# Output of a DFT surrogate (not first-principles results)

Within ML-r2SCAN+rVV10, triclinic TcAl4H6Se4 [P-1] is found to have an electron effective mass m* of 4 m0. Within ML-r2SCAN meta-GGA, rhombohedral KSr2AtO6 [R-3] is found to have an electron effective mass m* of 0.8 m0. triclinic Rb6Tl2In7Br8Cl9 [P-1] was studied in ML-r2SCAN+rVV10, where its electron effective mass m* equals 0.8 m0. Within ML-r2SCAN meta-GGA, tetragonal NaTcRhF11 [P4/nmm] is found to have an electron effective mass m* of 14 m0. cubic RbBaScWO6 [F-43m] was studied in ML-r2SCAN meta-GGA, where its electron effective mass m* equals 0.7 m0. Within ML-r2SCAN+U, monoclinic Mg2NiMoO6 [P21/c] is found to have an electron effective mass m* of 2.6 m0. Within ML-r2SCAN+rVV10, trigonal Sn2TaF9 [P-3m1] is found to have an electron effective mass m* of 6 m0. Within ML-r2SCAN meta-GGA, monoclinic La2Se2S [C2/m] is found to have an electron effective mass m* of 0.7 m0. Within ML-r2SCAN+rVV10, orthorhombic SrP2Se4 [Cmcm] is found to have an electron effective mass m* of 0.26 m0. CsSnBi [P-4m2] was studied in ML-r2SCAN meta-GGA, where its electron effective mass m* equals 0.4 m0. monoclinic C14H12ClPO [Pc] was studied in ML-r2SCAN+rVV10, where its electron effective mass m* equals 6 m0. C6H14Sc2N2Se8W4Zn [P21] was studied in ML-r2SCAN+rVV10, where its electron effective mass m* equals 5 m0. monoclinic Li3Cu3Pt3Se4S8 [P21] was studied in ML-r2SCAN meta-GGA, where its electron effective mass m* equals 0.9 m0. Within ML-r2SCAN meta-GGA, monoclinic K3GeO3(NF2) [P21] is found to have an electron effective mass m* of 6 m0. Within ML-r2SCAN meta-GGA, Sr3CuWO6 [C2/c] is found to have an electron effective mass m* of 3 m0. triclinic CrMoF2Br8 [P-1] was studied in ML-r2SCAN+U+rVV10, where its electron effective mass m* equals 3 m0.